Crystal  Space group  Theory  Birefringence at 589 nm
Ca$_5$O$_{10}$P$_2$  P$\bar{1}$  ML-r²SCAN+U shifted to the HSE06 gap  0.0134